Neural-network predictions for known or invented materials (not simulated directly):

Be2SeS [Pna21], (010) surface; ML-r²SCAN+rVV10; surface energy: 0.7 J/m²
a-Ge<sub>14</sub>Si<sub>8</sub>S<sub>78</sub> (at.%); ML-HSE06 (remark: a learned potential made the glass); predicted gap without tail states: 3.3 eV
La2S3O12 [C2/c]; ML-r2SCAN; mean lattice thermal conductivity with one isotope of each element at 300 K by the Boltzmann equation in r2SCAN: 1.1 W/(m K)
AgIn<sub>2</sub>AlSb<sub>2</sub>Te<sub>2</sub> [P-4m2], (001)-oriented surface; ML-r²SCAN+rVV10; ionization potential: 5.3 eV
CdZn<sub>3</sub>S<sub>4</sub> [Pmn2<sub>1</sub>], for T = 300 K; ML-r2SCAN; isotopically pure lattice thermal conductivity: 13 W/(m K)
Cu<sub>2</sub>MnTe<sub>2</sub> [R-3m]; ML-r2SCAN; predicted band gap: 0.5 eV
Cs<sub>3</sub>MoN<sub>3</sub> [Cmcm]; ML-r2SCAN; hole mass: 2.7 m_e
a-Si<sub>0.95</sub>Ta<sub>0.05</sub>O<sub>1.16</sub>N<sub>0.57</sub>; an ML model of a learned potential; density: 2.9 g/cm³
Al0.0625Ga0.9375Sb/In0.3125Al0.6875As0.4375Sb0.5625 on GaSb(001); ML-HSE06 + SOC (remark: this method failed a lab check); electron barrier from the first layer into the second: 0.2 eV
Mg<sub>30</sub>NiCoO<sub>32</sub> [P4/mmm]; ML-r²SCAN+U; hole mass: 13 m_e
C<sub>28</sub>H<sub>24</sub>N<sub>2</sub>O<sub>4</sub>S<sub>2</sub> [P-1], (001)-oriented surface; ML-r²SCAN+rVV10; ionization potential: 5.0 eV
Pt<sub>2</sub>Te<sub>3</sub>Sb [P2<sub>1</sub>], (100)-oriented surface; ML-RPBE; adsorption energy of OH by RPBE: 0.8 eV